Values estimated by a neural network for real and hypothetical materials (not calculations).

We ran ML-r²SCAN+U on monoclinic Mn<sub>2</sub>CeKCl<sub>8</sub> (space group C2/m) and found that its electron effective mass m* is 21.0 m₀.

We ran ML-r²SCAN+U+rVV10 on cubic C<sub>3</sub>H<sub>3</sub>LiZnN<sub>6</sub> (space group P2<sub>1</sub>3) (remark: without LO-TO splitting) and found that its top zone-centre optical mode is 3226 1/cm.

We ran ML-r²SCAN+rVV10 on hexagonal Nb<sub>3</sub>Te<sub>4</sub> (space group P6<sub>3</sub>/m) and found that its K<sub>0</sub> is 66 GPa.

We ran ML-HSE06 + spin-orbit coupling on the junction between Al<sub>0.3125</sub>Ga<sub>0.6875</sub>As<sub>0.5</sub>P<sub>0.5</sub> and Al<sub>x</sub>Ga<sub>1−x</sub>As (x = 0.0625), strained to In<sub>0.3125</sub>Ga<sub>0.6875</sub>As (001) (remark: this method failed a lab check) and found that its conduction band step from the first layer to the second layer is -0.24 eV.